Estimates, from a fitted model

# ML-estimated heat conductivity [W/(cm K)]; ML-estimated linear thermal expansion coefficient [ppm/K]; ML-estimated bulk modulus [GPa]
Ho2As2Se5S3 | 0.014 12.5 38.4
La2Ni3Ge5 | 0.16 13.6 112
Yb3Ga5O12 | 0.059 7.4 179
Cd0.99Be0.01S | 0.10 3.7 61
TiNb6Pb3O20 | 0.012 6.7 113
BaAg2In (Fm-3m) | 0.15 20.8 40.9
Nd2Si1.94P0.06O7 | 0.016 10.0 130
Cs0.95Rb0.05F (Fm-3m) | 0.0075 32.6 24.7
MnNiS2 | 0.033 12.7 74
Cu0.68Ag0.3In0.7Sb0.3Te2 | 0.0080 10.6 36.3
CsNa4.75Cu0.25S3 | 0.012 29.4 26.1
YSbSe3O3 | 0.021 14.5 51
Ba0.96Cd0.04Te (F-43m) | 0.027 15.0 32.4
Zr1.12Ir0.98Sb0.891As0.009 | 0.08 7.1 159
HfAuS2 | 0.024 9.1 74
FeSiSb (F-43m) | 0.12 10.3 117